Estimates for ideal, clean interfaces

When TiSi<sub>2</sub>(021) [Cmcm] covered by YB<sub>2</sub>(10-11) [P6/mmm] is calculated with surrogate r²SCAN+rVV10, the interfacial work of separation is 2.29 J m-2.